Surrogate-model predictions

1. zinc blende GaAs, diffusion of Ga-site W via Ga vacancies, q=0: surrogate HSE06 migration barrier 2.22 eV
2. diamond-cubic Ge, diffusion of Ge-site Sn via Ge vacancies, q=0: surrogate r²SCAN migration barrier 1.09 eV
3. orthorhombic Si$_2$N$_2$O, Ga diffusing interstitially, q=-1: ML-predicted r²SCAN migration barrier 0.84 eV
4. corundum Al$_2$O$_3$, Pd diffusing interstitially, q=+4: estimated r²SCAN migration barrier 4.32 eV
5. β-Ga$_2$O$_3$, diffusion of Ga-site Na via Ga vacancies, q=-5: estimated HSE06 migration barrier 1.94 eV
6. 3C-SiC, diffusion of C-site F via C vacancies, q=+1: ML-estimated HSE06 migration barrier 4.44 eV
7. garnet Y$_3$Al$_5$O$_{12}$, Pd diffusing interstitially, q=0: ML-r²SCAN migration barrier 0.59 eV
8. bixbyite Y$_2$O$_3$, N diffusing interstitially, q=+3: surrogate r²SCAN migration barrier 1.34 eV
9. ordered ferroelectric Hf$_{0.5}$Zr$_{0.5}$O$_2$, Fe diffusing interstitially, q=+3: estimated r²SCAN migration barrier 2.51 eV
10. wurtzite AlN, diffusion of Al-site Mo via Al vacancies, q=-2: ML-r²SCAN migration barrier 2.96 eV
11. α-quartz GeO$_2$, Cr diffusing interstitially, q=0: ML-estimated r²SCAN migration barrier 0.66 eV
12. diamond-cubic Si, diffusion of Si-site Be via Si vacancies, q=-2: ML-predicted r²SCAN migration barrier 1.69 eV
13. polar orthorhombic HfO$_2$, Cr diffusing interstitially, q=+1: estimated r²SCAN migration barrier 2.68 eV
14. SiGe (F-43m), Ta migration by the interstitial mechanism, ordered zinc-blende, charge +2: ML-predicted HSE06 migration barrier 2.22 eV
15. ordered zinc blende In$_{0.5}$Ga$_{0.5}$As, Mo diffusing interstitially, q=+3: surrogate r²SCAN migration barrier 1.26 eV
16. Si3N4 (P63/m), Te migration by the vacancy mechanism, β-phase, on N's site, paired with a vacancy of N, charge -2: ML-predicted r²SCAN migration barrier 5.04 eV
17. LaAlO3 (R-3c), Sn migration by the interstitial mechanism, rhombohedral, charge +2: ML-r²SCAN migration barrier 1.47 eV
18. rhombohedral LiTaO$_3$, Sn diffusing interstitially, q=+4: estimated r²SCAN migration barrier 3.03 eV
19. zinc blende ZnSe, Cr diffusing interstitially, q=+1: estimated HSE06 migration barrier 0.57 eV
20. GaN (P63mc), Pd migration by the interstitial mechanism, wurtzite, charge +1: estimated HSE06 migration barrier 0.69 eV
21. fcc Ir, diffusion of Ir-site Sr via Ir vacancies: ML-estimated r²SCAN migration barrier 2.72 eV
22. YOF (R-3m), Ar migration by the interstitial mechanism, rhombohedral, charge 0: ML-estimated HSE06 migration barrier 1.19 eV
23. wurtzite BeO, Pd diffusing interstitially, q=+1: ML-predicted HSE06 migration barrier 0.89 eV
24. tetragonal ZrO$_2$, Sb diffusing interstitially, q=-1: ML-predicted r²SCAN migration barrier 1.02 eV
25. MoS2 (P63/mmc), Cu migration by the interstitial mechanism, bulk 2H, charge 0: ML-HSE06 migration barrier 0.54 eV
26. zinc blende InP, K diffusing interstitially, q=+1: ML-predicted r²SCAN migration barrier 1.18 eV
27. zinc blende BAs, diffusion of B-site Mn via B vacancies, q=-1: ML-predicted r²SCAN migration barrier 3.7 eV
28. diamond-cubic C, Te diffusing interstitially, q=0: ML-predicted r²SCAN migration barrier 6.01 eV
29. rock salt TaC, diffusion of C-site As via C vacancies: ML-estimated r²SCAN migration barrier 4.37 eV
30. bixbyite Sc$_2$O$_3$, Ta diffusing interstitially, q=+5: surrogate r²SCAN migration barrier 2.51 eV
31. zinc blende AlAs, diffusion of Al-site Cu via Al vacancies, q=-5: ML-HSE06 migration barrier 1.78 eV
32. zinc blende ZnS, diffusion of S-site Br via S vacancies, q=+1: surrogate r²SCAN migration barrier 2.56 eV